Predictions of a model fitted to DFT (not simulated directly)

La2In3Al (Fmmm), (012) surface; an ML model of the study of adsorption in HSE06 (starting from r2SCAN's structures); adsorption energy of O by HSE06: -1.98 eV
monoclinic TaPt8Al2 (C2/m), (131) surface plane; an ML model of the study of adsorption in HSE06 (starting from r2SCAN's structures); adsorption energy of N by HSE06: -0.25 eV
CsLaCo2Ni2As4 (P-4m2), (110) surface; ML-RPBE; adsorption energy of S by RPBE: -1.28 eV
tetragonal Ag2BiO4 (I41/a), (112) surface plane; ML-RPBE; adsorption energy of H by RPBE: -1.82 eV
Sr2AuGeSi2 (Fmmm), (012) surface; an ML model of the study of adsorption in HSE06 (starting from r2SCAN's structures); adsorption energy of H by HSE06: -0.49 eV
CuSn2Ge (Cmce), (100) surface; ML-RPBE; adsorption energy of C by RPBE: 4.08 eV
Rh6CuAl5 (Cmmm), (100) surface; ML-RPBE; adsorption energy of H by RPBE: -0.38 eV
NbFeNiAs2 (Pnma), (301) surface; an ML model of the study of adsorption in HSE06 (starting from r2SCAN's structures); adsorption energy of CO by HSE06: -1.79 eV